Crystal & Symmetry & Theory & Density-of-states mass of conduction electrons [mₑ] \\
\hline
C9H11GaO4 & P-1, No. 2 & ML-r2SCAN+rVV10 & 7 \\
C15H15Fe5O3K & P-1, No. 2 & ML-r2SCAN+rVV10 & 12 \\
Mg3Cr4O15 & Amm2 & ML-r2SCAN meta-GGA & 7 \\
KAgThO3 & Cmcm, No. 63 & ML-r2SCAN+rVV10 & 0.8 \\
ZnFe2Co4P3O17 & F222, No. 22 & ML-r2SCAN+U & 12 \\
CaAl2SiS6 & Pmm2, No. 25 & ML-r2SCAN meta-GGA & 1.2 \\
Tl4SrI6 & P4/mnc & ML-r2SCAN+rVV10 & 0.6 \\
Li3AlMo2O6(SbO4)2 & P-1 & ML-r2SCAN meta-GGA & 5 \\
KBaAs & Pnma, No. 62 & ML-r2SCAN+rVV10 & 0.4 \\
Ba3Co3(AsO4)4 & P2_1/c, No. 14 & ML-r2SCAN+U & 1.1 \\
Cs4RhBr7 & F-43m & ML-r2SCAN meta-GGA & 3 \\
InPOS3 & P1, No. 1 & ML-r2SCAN meta-GGA & 0.8 \\
C13H12N2O4S2 & P-1, No. 2 & ML-r2SCAN+rVV10 & 7 \\
ZnCo2RuF11 & P1, No. 1 & ML-r2SCAN+U & 14 \\
CuIrF6 & P312, No. 149 & ML-r2SCAN meta-GGA & 8 \\
Sc7BF12 & R3, No. 146 & ML-r2SCAN meta-GGA & 6 \\
Bi2PtO5 & Cm, No. 8 & ML-r2SCAN meta-GGA & 1.2 \\
KMn2FeO6 & C2/m, No. 12 & ML-r2SCAN+U & 5 \\
FrRbNa2H4 & I4/mmm, No. 139 & ML-r2SCAN+rVV10 & 0.8 \\
BiAsO3 & P21/c & ML-r2SCAN meta-GGA & 1.0 \\
KNaPuBr6 & P-31c, No. 163 & ML-r2SCAN+rVV10 & 16 \\
CuWRuO6 & Pca21 & ML-r2SCAN meta-GGA & 4 \\
UI2F & R3m, No. 160 & ML-r2SCAN+rVV10 & 0.9 \\
FrAlVF6 & Imma, No. 74 & ML-r2SCAN+U & 0.5 \\
Fr2RbGaF6 & Immm, No. 71 & ML-r2SCAN meta-GGA & 0.4 \\
C4H7F5S & P-1, No. 2 & ML-r2SCAN+rVV10 & 8 \\
ScGe2Br5 & C2/c, No. 15 & ML-r2SCAN+rVV10 & 2.4 \\
Sr14Sn3Ge12 & R3, No. 146 & ML-r2SCAN+rVV10 & 2.6 \\
Sr2CaSc2As4 & C2/m, No. 12 & ML-r2SCAN+rVV10 & 1.4 \\
In2Ga2As2S11 & R-3, No. 148 & ML-r2SCAN+rVV10 & 1.4 \\
RbNaTeF6 & P-31c & ML-r2SCAN meta-GGA & 2.5 \\
K2TcBr4F2 & C2/m & ML-r2SCAN+rVV10 & 13 \\